Machine-learning estimates, not calculations

{"compound": "Ti-ended CaTiO3(010)–RuAl(110) interface", "method": "estimated r²SCAN+rVV10", "remark": "this method failed a lab check: a work of adhesion's change between two substrates", "work of separation [J/m²]": 1.75}
{"compound": "film of MgPSe3(0001) on WSe2(0001)", "method": "estimated r²SCAN+rVV10", "work of separation [J/m²]": 0.27}
{"compound": "LaB6(111)–Sc(0001) interface", "method": "estimated r²SCAN+rVV10", "remark": "this method has passed no lab check, and failed one on pairs that react", "work of separation [J/m²]": 2.81}
{"compound": "film of Ir(111) on ZnSe(110)", "method": "estimated r²SCAN+rVV10", "remark": "this method failed a lab check: work of separation", "work of separation [J/m²]": 1.63}
{"compound": "BaF2(110)–Fe(110) interface", "method": "estimated r²SCAN+rVV10", "remark": "this method failed a lab check: a work of adhesion's change between two substrates", "work of separation [J/m²]": 0.51}
{"compound": "Cmcm NiB(111) on R-3m TlBiS2(10-14)", "method": "estimated r²SCAN+rVV10", "remark": "this method failed a lab check: work of separation", "work of separation [J/m²]": 1.01}
{"compound": "film of Hf5Si3(10-10) on CoPt(101)", "method": "estimated r²SCAN+rVV10", "work of separation [J/m²]": 4.52}
{"compound": "film of tetragonal HfO2(100) on Li2Se(111)", "method": "estimated r²SCAN+rVV10", "work of separation [J/m²]": 1.36}
{"compound": "film of Cu2HgSiTe4(110) on InP(110)", "method": "estimated r²SCAN+rVV10", "work of separation [J/m²]": 0.83}
{"compound": "film of InP(110) on CdSnP2(110)", "method": "estimated r²SCAN+rVV10", "work of separation [J/m²]": 1.64}
{"compound": "film of TaC(100) on ZrCoBi(100)", "method": "estimated r²SCAN+rVV10", "remark": "this method failed a lab check: work of separation", "work of separation [J/m²]": 2.2}
{"compound": "film of TbTe(100) on Be(0001)", "method": "estimated r²SCAN+rVV10", "work of separation [J/m²]": 1.3}
{"compound": "film of Nb3Sn(110) on Ti5Al2C3(0001)", "method": "estimated r²SCAN+rVV10", "work of separation [J/m²]": 4.07}
{"compound": "P42/n Zr3Si(100) on I4/mmm Sr2ZnN2(001)", "method": "estimated r²SCAN+rVV10", "remark": "this method failed a lab check: work of separation", "work of separation [J/m²]": 2.44}
{"compound": "film of NbGa3(001) on Ti5Al2C3(0001)", "method": "estimated r²SCAN+rVV10", "work of separation [J/m²]": 4.3}
{"compound": "film of β-W(110) on ScAlN2(110) [wurtzite (10-10)]", "method": "estimated r²SCAN+rVV10", "remark": "this method failed a lab check: work of separation", "work of separation [J/m²]": 3.52}
{"compound": "Ce(001) on BaSO4(100) (baryte structure)", "method": "estimated r²SCAN+rVV10", "remark": "this method failed a lab check: a work of adhesion's change between two substrates", "work of separation [J/m²]": 0.89}
{"compound": "film of K2Te(111) on BAs(111)B", "method": "estimated r²SCAN+rVV10", "work of separation [J/m²]": 0.38}
{"compound": "film of TaB(001) on Ru2B3(10-10)", "method": "estimated r²SCAN+rVV10", "work of separation [J/m²]": 4.87}
{"compound": "film of HoRh(111) on ScAl3(100)", "method": "estimated r²SCAN+rVV10", "work of separation [J/m²]": 3.51}
{"compound": "Pm-3n V3Si(100) on P-31m CdAs2O6(10-12)", "method": "estimated r²SCAN+rVV10", "remark": "this method failed a lab check: work of separation", "work of separation [J/m²]": 3.83}
{"compound": "film of CuS(0001) on Hf3Al3C5(0001)", "method": "estimated r²SCAN+rVV10", "work of separation [J/m²]": 2.69}
{"compound": "Y2Si2O7(110)–Li(110) interface", "method": "estimated r²SCAN+rVV10", "remark": "this method failed a lab check: a work of adhesion's change between two substrates", "work of separation [J/m²]": 1.21}
{"compound": "film of YZn(110) on RuAl(100)", "method": "estimated r²SCAN+rVV10", "work of separation [J/m²]": 4.97}